Machine-learning estimates, not calculations

{"formula": "orthorhombic Pd2B(110) grown on tetragonal MgH2(100)", "xc": "surrogate r2SCAN+rVV10", "remark": "this method failed a lab check: work of separation", "interfacial work of separation [J/m²]": 1.41}
{"formula": "P3221 SiO2(01-11) on Pnma NdScO3(100)", "xc": "surrogate r2SCAN+rVV10", "interfacial work of separation [J/m²]": 2.42}